Approximate values from a learned model for known or invented materials.

Compound & Space group & Functional & Estimated direct band gap [eV] \\
\hline
trigonal KLiTlI3 & P-3m1, trigonal & ML-r²SCAN+rVV10 & 3.66 \\
tetragonal Rb2SrSnS4 & I-42m, tetragonal & ML-r²SCAN+rVV10 & 3.04 \\
cubic K2Mg2Be3F12 & P2_13, cubic & ML-HSE06 & 9.45 \\
rhombohedral Li2Sc5Be10Ag3Te20 & R3m, rhombohedral & ML-r²SCAN+rVV10 & 1.05 \\
hexagonal Ga4Cu6Rh2I3O9 & P6_3/mcm, hexagonal & ML-r²SCAN+U+rVV10 & 0.57 \\
monoclinic NiSc2O5 & C2/c, monoclinic & ML-HSE06 & 2.43 \\
orthorhombic YTiF6 & Imm2, orthorhombic & ML-r²SCAN & 1.09 \\
tetragonal Na4Mn3Cl10 & I4/mmm, tetragonal & ML-r²SCAN+rVV10 & 4.07 \\